Estimated by a model fitted to DFT

compound; method; remark; work of separation [J/m²]
LaTaO₄(100)/RbCaF₃(110) stack; estimated r2SCAN+rVV10; -; 0.82
La(001) on Si-ended V3Si(111) (A15 structure); estimated r2SCAN+rVV10; this method has passed no lab check, and failed one on pairs that react; 2.79
Ta(111)/CaZn₂As₂(0001) stack; estimated r2SCAN+rVV10; this method failed a lab check: work of separation; 2.89
InGaAs₂(001) [zincblende (100)]/BaSnO₃(100) stack; estimated r2SCAN+rVV10; -; 1.46
Ni₃Si(100)/Ti₅Si₄(101) stack; estimated r2SCAN+rVV10; -; 4.86
Sb(0001)/K₃AuO(110) stack; estimated r2SCAN+rVV10; this method failed a lab check: work of separation; 0.29
Pm-3m Sr3SnO(100) on Pnma NiGe(011); estimated r2SCAN+rVV10; -; 1.82
KLuS₂(10-14)/Cu₂HgSiTe₄(110) stack; estimated r2SCAN+rVV10; -; 0.51
CaTi₂O₄(010)/BaMg₂As₂(0001) stack; estimated r2SCAN+rVV10; this method failed a lab check: work of separation; 1.21
Fm-3m LiBr(100) on Fm-3m NaBr(100); estimated r2SCAN+rVV10; -; 0.18
bcc W(100)/B₆As(01-12) stack; estimated r2SCAN+rVV10; this method failed a lab check: work of separation; 4
Na(100)/ScNi₂(100) stack; estimated r2SCAN+rVV10; -; 1.27
ScGe(010)/fcc Co(110) stack; estimated r2SCAN+rVV10; -; 2.87
La(001)/BaWO₄(101) stack; estimated r2SCAN+rVV10; this method failed a lab check: a work of adhesion's change between two substrates; 0.8
ThRh₃(110)/Pt₂Si₃(10-10) stack; estimated r2SCAN+rVV10; -; 4.43
TaNi₂(001)/InAs(100) stack; estimated r2SCAN+rVV10; this method failed a lab check: work of separation; 2.81
Pm-3m Ti3AlN(100) on R-3m Ba3V2O8(0001); estimated r2SCAN+rVV10; this method failed a lab check: work of separation; 0.79
TiSi₂(010) [Cmcm]/Ta₃B₂(111) stack; estimated r2SCAN+rVV10; -; 4.27
cubic TaN(100)/Ba₃V₂O₈(01-12) stack; estimated r2SCAN+rVV10; this method failed a lab check: work of separation; 1.16
Ru₅Si₃(100)/Au(110) stack; estimated r2SCAN+rVV10; -; 2.97
Te₃SeO₈(001)/Sr₂B₂O₅(001) stack; estimated r2SCAN+rVV10; -; 0.4
Zr₃AlN(021)/HfSiS(001) stack; estimated r2SCAN+rVV10; -; 1.93
TiIr₃(110)/BaMoO₄(001) stack; estimated r2SCAN+rVV10; this method failed a lab check: work of separation; 1.22
Fm-3m Pt(111) on Pn-3m SiC2N4(110); estimated r2SCAN+rVV10; this method failed a lab check: work of separation; 0.4